Estimates, from a fitted model

# ML-estimated Young modulus [gigapascals]; ML-estimated energy of formation [eV per atom]
Ti5.4Zr0.6V4C7N3 = 440 -1.04
Pd85Ge15 = 140 -0.28
Zr2Sr3Te7 = 51 -1.47
AlGe2LiMg2 = 110 -0.34
Al3P = 110 -0.27
Ir0.8Rh0.28Ge = 190 -0.41
TaB0.784Ge0.196 = 440 -0.74
Zr3Si0.52Ge0.48C2 = 280 -1.00
V4Ti6In7N3 = 190 -0.66
HfC0.48Dy0.48 = 150 -0.60
Al13Tm = 110 -0.15
Ni2ZrMgSb2 = 140 -0.69
SnZrHf4N4 [Fm-3m] = 280 -1.62
CuSi5 = 140 0.03
NbLaSr2O6 = 150 -3.34
In4SrH6O6 = 36 -1.23
MnAl0.2Fe2Si0.8 = 310 -0.26
Ta3Si = 270 -0.35
Ba0.42Ni4Sb5.89Si6.11 = 130 -0.25
SrW3O10 = 120 -2.41
CeHO6Rb3 = 40 -1.98
Ta0.88Mn2.12 = 250 -0.15
N0.3Zr0.7B2 = 490 -0.94
Zn4Sb4As2O19 = 170 -1.65